Estimates for ideal, clean interfaces

{"formula": "Hf(0001)/α-silicon nitride-type Si3N4(0001) stack", "xc": "ML-predicted r2SCAN+rVV10", "remark": "this method failed its lab check", "ideal work of separation (W_sep) [J/m^2]": 3.4}
{"formula": "rhombohedral Ni3S2(10-11)/tetragonal SnF4(001) stack", "xc": "ML-predicted r2SCAN+rVV10", "remark": "this method failed a lab check: work of separation", "separation work [J/m^2]": 0.66}
{"formula": "face-centered cubic Al(110)/rhombohedral SrNiF6(11-20) stack", "xc": "ML-predicted r2SCAN+rVV10", "remark": "this method failed a lab check: work of separation", "separation work [J/m^2]": 3.7}
{"formula": "cubic ScPdSb(110)/tetragonal YPO4(100) stack", "xc": "ML-predicted r2SCAN+rVV10", "separation work [J/m^2]": 1.47}
{"formula": "face-centered cubic Al(111)/bcc Cs(111) stack", "xc": "ML-predicted r2SCAN+rVV10", "separation work [J/m^2]": 0.6}
{"formula": "hexagonal Sc5Si3(0001)/hexagonal Zn(0001) stack", "xc": "ML-predicted r2SCAN+rVV10", "separation work [J/m^2]": 2.34}
{"formula": "A15 Nb3Au(100)/NaCl-type PaAs(100) stack", "xc": "ML-predicted r2SCAN+rVV10", "separation work [J/m^2]": 2.75}
{"formula": "tetragonal InGaAs2(112) [zincblende (110)]/SiO2(100) (P41212) stack", "xc": "ML-predicted r2SCAN+rVV10", "separation work [J/m^2]": 1.46}